Surrogate-model predictions

| compound | theory | remark | ideal work of separation [J/m^2] |
|---|---|---|---|
| I41/amd Mo2N(100) on Cmcm YGe(010) | ML-r2SCAN+rVV10 | - | 3.12 |
| NbB(111)/AgMg(110) interface | ML-r2SCAN+rVV10 | this method has passed no lab check, and failed one on pairs that react | 2.62 |
| Pm-3n V3Sb(111) on Pbam Pb3O4(110) | ML-r2SCAN+rVV10 | this method failed a lab check: work of separation | 3.44 |
| cubic VH$_2$(111)/γ′-Cu$_3$Al(100) stack | ML-r2SCAN+rVV10 | - | 2.27 |
| trigonal GeO$_2$(10$\bar{1}$0)/trigonal MgAl$_2$C$_2$(0001) stack | ML-r2SCAN+rVV10 | - | 2.5 |
| tetragonal TaO$_2$(100)/rhombohedral TlBiTe$_2$(0001) stack | ML-r2SCAN+rVV10 | this method failed a lab check: work of separation | 0.28 |
| cubic LuRh$_2$(110)/orthorhombic Ru$_2$Si(010) stack | ML-r2SCAN+rVV10 | - | 4.28 |
| cubic CsAu(110)/zircon-type ZrSiO$_4$(100) stack | ML-r2SCAN+rVV10 | - | 0.69 |
| TiSi$_2$(010) (Fddd)/hexagonal ZrB$_2$(10$\bar{1}$1) stack | ML-r2SCAN+rVV10 | - | 2.89 |
| PbWO$_4$(001)/V(110) interface | ML-r2SCAN+rVV10 | this method failed a lab check: a work of adhesion's change between two substrates | 2.58 |
| monoclinic Nb$_6$C$_5$(11$\bar{1}$)/delafossite PtCoO$_2$(0001) stack | ML-r2SCAN+rVV10 | - | 5.29 |
| cubic ScPt$_3$(100)/cubic SrTiO$_3$(110) stack | ML-r2SCAN+rVV10 | this method failed a lab check: work of separation | 1.75 |
| D88 Ti$_5$Si$_3$(10$\bar{1}$0)/tetragonal SrWO$_4$(001) stack | ML-r2SCAN+rVV10 | this method failed a lab check: work of separation | 2.13 |
| P4/nmm InBi(001) on I-4 Cu2ZnSnSe4(100) | ML-r2SCAN+rVV10 | this method failed a lab check: work of separation | 0.78 |
| rutile RuO$_2$(100)/cubic Si(110) stack | ML-r2SCAN+rVV10 | this method failed a lab check: work of separation | 3.81 |
| β′-NbRu(111)/WC-type ZrTe(10$\bar{1}$0) stack | ML-r2SCAN+rVV10 | - | 2.16 |